Estimates, from a fitted model

For each compound: ML-estimated energy gap [eV]; ML-estimated bulk modulus [gigapascals]; ML-estimated formation enthalpy [eV/atom]; ML-estimated Debye characteristic temperature [kelvins]
Cu$_{1.85}$Zn$_{0.66}$Cd$_{0.44}$SnS$_{3.895}$O$_{0.205}$: 1.38 70 -0.58 287
Ba$_2$Co$_{0.9}$Sc$_{0.1}$WO$_6$: 2.44 144 -2.70 371
Co0.19Ni0.81TiO3: 2.34 188 -2.48 592
Al$_{0.29}$Ga$_{0.71}$P: 2.35 87 -0.60 456
Cd0.7Zn0.3Te: 1.70 43.6 -0.52 176
Sr2YGaS5: 3.18 55 -2.01 297
MnPd0.9Sr0.1F6: 1.96 22.5 -2.17 287
BaSc$_2$GeSe$_6$: 1.52 44.8 -1.53 235
NiW$_{0.4}$Mo$_{0.6}$O$_4$: 2.03 154 -1.82 431
KFP$_{14}$: 1.67 23.1 -0.27 305
AuSIO$_3$: 2.52 17.0 -0.79 144
YCu3Te0.18Se2.82: 0.89 64 -0.88 244
Rb$_{0.15}$Sr$_2$Tl$_{0.85}$CuO$_{5.24}$: 1.40 107 -1.85 336
SiAg$_2$HgSe$_4$: 1.55 47.3 -0.32 168
lead disulfide: 1.08 56 -0.36 206
RbGa$_3$N$_6$O$_{20}$: 4.62 27.6 -0.82 309
Mg0.26Mn0.74GeN2 (space group Pna21): 2.71 158 -0.50 559
Be$_{0.02}$Cd$_{0.98}$S: 2.51 62 -0.78 218
Tb$_3$Si$_2$S$_8$I$_{0.9}$Cl$_{0.1}$: 2.82 53 -1.64 265
Ca$_{0.15}$Ba$_{2.85}$Zr$_2$MoO$_9$: 1.70 157 -3.30 502
Be$_3$Bi$_2$: 0.22 60 0.12 233
SrZnSiS$_4$: 4.14 44.9 -1.41 308
EuAg2Se2 (space group Pnma): 1.38 50.1 -1.01 177
Zn$_{0.01}$Hg$_{0.99}$S: 1.58 30.8 -0.28 144